Estimated by a model fitted to DFT

| compound | functional | remark | work of separation [J/m²] |
|---|---|---|---|
| P63/mmc Mg(10-11) on Fdd2 Ba3P4(110) | ML-estimated r²SCAN+rVV10 | this method failed a lab check: work of separation | 0.78 |
| R-3m Bi(0001) on Cmce P(010) | ML-estimated r²SCAN+rVV10 | this method failed a lab check: work of separation | 0.34 |
| Pt2Si(100)/PdTe(10-11) | ML-estimated r²SCAN+rVV10 | - | 2.05 |
| As(0001)/Ti3AlC(111) | ML-estimated r²SCAN+rVV10 | - | 2.43 |
| Gd3BiO3(100)/NaCl(100) | ML-estimated r²SCAN+rVV10 | - | 0.41 |
| Ca2AsI(0001)/AgAlTe2(101) | ML-estimated r²SCAN+rVV10 | - | 0.2 |
| WTe2(001)/WSi2(101) | ML-estimated r²SCAN+rVV10 | - | 0.48 |
| Na(100)/LaMg2(110) | ML-estimated r²SCAN+rVV10 | - | 0.88 |
| P4/mbm Nb3Si2(100) on F-43m BAs(110) | ML-estimated r²SCAN+rVV10 | this method failed a lab check: work of separation | 2.4 |
| Pnma PbCl2(001) on P-3m1 TiS2(0001) | ML-estimated r²SCAN+rVV10 | - | 0.29 |
| R-3m PtTe(0001) on P-31m CaSb2O6(11-20) | ML-estimated r²SCAN+rVV10 | this method failed a lab check: work of separation | 0.43 |
| W2C(010)/CuSe2(001) | ML-estimated r²SCAN+rVV10 | - | 3.13 |
| InTe(100)/TcP3(100) | ML-estimated r²SCAN+rVV10 | this method failed a lab check: work of separation | 0.91 |
| P-3m1 SiTe2(0001) on I4/mcm Hf2Si(001) | ML-estimated r²SCAN+rVV10 | - | 3.22 |
| P6/mmm LaGa2(0001) on P4/mmm FeNi(001) | ML-estimated r²SCAN+rVV10 | - | 3.13 |
| ErMg(110)/Re(10-11) | ML-estimated r²SCAN+rVV10 | - | 3.75 |
| I4/mmm ZrAl3(001) on P63/mcm Sc5Si3(10-10) | ML-estimated r²SCAN+rVV10 | - | 2.54 |
| La3TaO7(001)/Cu2GeSe3(010) | ML-estimated r²SCAN+rVV10 | - | 1.04 |
| Os(0001) on a TiC(001) substrate | ML-estimated r²SCAN+rVV10 | this method has passed no lab check, and failed one on pairs that react | 3.7 |
| SiTe2(10-10)/ε-GaSe(0001) | ML-estimated r²SCAN+rVV10 | this method failed a lab check: work of separation | 0.22 |
| Nb3Ge(100)/KPrO2(10-14) | ML-estimated r²SCAN+rVV10 | this method failed a lab check: work of separation | 1.26 |
| NbTe2(10-1)/PdSi(011) | ML-estimated r²SCAN+rVV10 | - | 0.74 |
| Al(110)/Sb2AsS2(20-1) | ML-estimated r²SCAN+rVV10 | this method failed a lab check: work of separation | 0.71 |
| Ca2AsI(10-14)/CuPN2(101) | ML-estimated r²SCAN+rVV10 | - | 2.07 |